Machine-learning estimates, not calculations

{"formula": "beta-Si3N4", "case": "nearest-neighbor pair of an extra, interstitial carbon atom and a Ta_Si substitution", "xc": "ML-predicted HSE06", "complex binding energy with E_F at mid-gap [eV]": 1.46}
{"formula": "wurtzite ZnO", "case": "Cu_Zn-Cl_i pair", "xc": "ML-estimated HSE06", "binding energy, neutral complex from neutral partners [eV]": 1.1}
{"formula": "monoclinic HfO2", "sg": "P21/c", "case": "one W atom in place of a host Hf atom paired with the Si_O substitutional defect at nearest-neighbour distance", "xc": "estimated HSE06", "binding energy associated with Si_O(+6) + W_Hf(+2) → Si_O–W_Hf(+8) [eV]": -1.98}
{"formula": "alpha-quartz SiO2", "sg": "P3221", "case": "Cu_i-Fe_i complex", "xc": "estimated HSE06", "binding energy (positive if they attract) (Fermi level at the conduction band's bottom) [eV]": 0.7}
{"formula": "zinc-blende GaAs", "case": "Be_Ga-Ni_i complex", "xc": "ML-estimated HSE06", "association energy for Be_Ga(-1) + Ni_i(+1) → Be_Ga–Ni_i(0) [eV]": 0.51}
{"formula": "periclase (MgO)", "case": "interstitial H atom and the Cr_i defect side by side", "xc": "ML-predicted HSE06", "energy gain upon Cr_i(0) + H_i(+1) → Cr_i–H_i(+1) [eV]": 1.46}
{"formula": "2H-MoS2", "sg": "P63/mmc", "case": "Na_Mo substitutional defect and the Mn_i defect side by side", "xc": "estimated HSE06", "binding energy (positive if they attract) (Na_Mo(-2) + Mn_i(+1) → Na_Mo–Mn_i(-1)) [eV]": 2.69}
{"formula": "germanium", "case": "Ti substituting for Ge with Ga substituting for Ge as its nearest neighbour", "xc": "ML-HSE06", "binding energy (positive if they attract) (Ga_Ge(-1) + Ti_Ge(0) → Ga_Ge–Ti_Ge(-1)) [eV]": -0.02}
{"formula": "cubic In2O3", "case": "In atom occupying an O site next to Mo in place of one In atom", "xc": "ML-predicted HSE06", "fixed-charge binding energy for In_O(-1) + Mo_In(+2) → In_O–Mo_In(+1) [eV]": 2.2}
{"formula": "rutile SnO2", "sg": "P42/mnm", "case": "nearest-neighbour configuration of one Cl atom in place of a host O atom and an extra Co atom between lattice sites", "xc": "estimated HSE06", "charge-neutral pair binding energy [eV]": -0.37}
{"formula": "crystalline InGaZnO4, with Ga and Zn ordered in rows", "case": "B at a site normally held by Zn with Al on the In sublattice as its nearest neighbour", "xc": "surrogate HSE06", "binding energy (positive if they attract) (Al_In(0) + B_Zn(+1) → Al_In–B_Zn(+1)) [eV]": 0.04}
{"formula": "litharge-type SnO", "case": "K atom occupying a Sn site beside a Cl_O substitution", "xc": "ML-HSE06", "binding energy for all-neutral constituents [eV]": 0.98}
{"formula": "rutile TiO2", "sg": "P42/mnm", "case": "single Cr interstitial immediately neighbouring the Ti vacancy", "xc": "ML-estimated HSE06", "fixed-charge binding energy for v_Ti(-1) + Cr_i(+3) → v_Ti–Cr_i(+2) [eV]": 1.94}
{"formula": "zinc-blende SiGe", "case": "P substituting for Ge paired with Zn in place of one Ge atom, an ordered alloy", "xc": "surrogate HSE06", "binding energy (positive if they attract) (Fermi level at the valence band's top) [eV]": 0.65}
{"formula": "wurtzite GaN", "sg": "P63mc", "case": "Sn on Ga's site next to W on Ga's site", "xc": "ML-estimated HSE06", "complex binding energy with E_F at the valence band's top [eV]": -1.44}
{"formula": "diamond cubic Si", "sg": "Fd-3m, no. 227", "case": "complex formed by a substitutional Al impurity and the vanadium interstitial", "xc": "surrogate HSE06 hybrid DFT", "binding energy Eb (neutral pair from neutral constituents, positive = bound) [eV]": 1.69}
{"formula": "4H-SiC", "case": "H atom at an interstitial site beside Ti replacing a C atom", "xc": "surrogate HSE06", "complex binding energy for total charge +2 [eV]": 0.63}
{"formula": "rhombohedral LaAlO3", "case": "complex of C substituting for Al and Zn replacing a La atom", "xc": "surrogate HSE06", "binding energy of the pair in charge state -2 [eV]": 0.69}
{"formula": "CaF2", "sg": "Fm-3m", "case": "complex of a Nb atom occupying a Ca site and a Ni interstitial", "xc": "ML-estimated HSE06", "complex binding energy, Nb_Ca(-2) + Ni_i(-1) → Nb_Ca–Ni_i(-3) [eV]": 0.98}
{"formula": "cubic BAs", "sg": "F-43m", "case": "single Cl atom replacing As as a nearest neighbour of the Sc-on-B substitution", "xc": "estimated HSE06", "charge-neutral pair binding energy [eV]": 1.07}
{"formula": "m-ZrO2", "case": "Cl_O-Te_O complex", "xc": "ML-HSE06", "stabilization energy of the pair in Cl_O(+1) + Te_O(0) → Cl_O–Te_O(+1) [eV]": 0.54}
{"formula": "cubic Y2O3", "sg": "Ia-3", "case": "substitutional F on the O site next to Cu at an interstitial site", "xc": "ML-HSE06", "pair binding energy for a Fermi level at the conduction band's bottom [eV]": 0.54}
{"formula": "rutile GeO2", "case": "K on Ge's site next to interstitial Cl", "xc": "ML-estimated HSE06", "binding energy (positive if they attract) (K_Ge(-3) + Cl_i(+1) → K_Ge–Cl_i(-2)) [eV]": 2.07}
{"formula": "zircon, ZrSiO4", "case": "Br occupying one O site adjacent to the Br_O substitutional defect", "xc": "ML-HSE06", "binding energy of the +2 complex [eV]": 0.07}
{"formula": "hexagonal La2O3", "case": "Lu on the La sublattice as a nearest neighbour of a vacancy left by a missing La atom", "xc": "ML-HSE06", "E_B (neutral) [eV]": 0.31}
{"formula": "β-Ga2O3", "case": "Sn_Ga-C_i pair", "xc": "ML-predicted HSE06", "association energy for Sn_Ga(+1) + C_i(+2) → Sn_Ga–C_i(+3) [eV]": -0.79}
{"formula": "C", "sg": "Fd-3m", "case": "S replacing a C atom beside a Ga_C substitution", "xc": "ML-estimated HSE06", "stabilization energy of the pair in Ga_C(-1) + S_C(+2) → Ga_C–S_C(+1) [eV]": 2.71}
{"formula": "θ-aluminium oxide", "case": "interstitial vanadium next to Mg incorporated on the Al sublattice", "xc": "ML-HSE06", "binding energy (positive if they attract) (between neutral defects) [eV]": 5.47}
{"formula": "2H-AlN", "case": "nearest-neighbor pair of tellurium at a nitrogen site and substitutional beryllium on the aluminum sublattice", "xc": "ML-predicted HSE06", "charge-conserving binding energy for Be_Al(-1) + Te_N(+1) → Be_Al–Te_N(0) [eV]": 1.77}
{"formula": "CuAu-I ordered InGaAs2", "sg": "P-4m2", "case": "nearest-neighbour configuration of the Se_As substitutional defect and a vacancy on the Ga sublattice, an ordered alloy", "xc": "estimated HSE06", "binding energy for Se_As(+1) + v_Ga(-1) → Se_As–v_Ga(0) [eV]": 0.83}
{"formula": "zinc-blende CdTe", "case": "tantalum substituting for cadmium beside an As_Te substitution", "xc": "ML-estimated HSE06", "pair binding energy at total charge 0 [eV]": 0.54}
{"formula": "cubic BN", "case": "substitutional C on the N site as a nearest neighbour of the Zn-on-B substitution", "xc": "ML-predicted HSE06", "energy gain upon C_N(+1) + Zn_B(+1) → C_N–Zn_B(+2) [eV]": 1.48}